| Formula | Symmetry | Theory | Result |
|---|---|---|---|
| Pm-3m PdCu3(100) on R-3 ZnSnF6(11-20) | - | ML-r2SCAN+rVV10 | smallest cross-interface atomic separation 2.1 Å |
| FrP5 | Pmc21 | ML-r2SCAN + spin-orbit coupling | spin splitting Δ_CB 0 meV |